CaCuPRh in Amm2 was studied in ML-HSE, where its predicted Eg equals 0.0 eV. Ba₂CeMg₂Te₅ in P1 was studied in ML-HSE, where its predicted Eg equals 1.1 eV.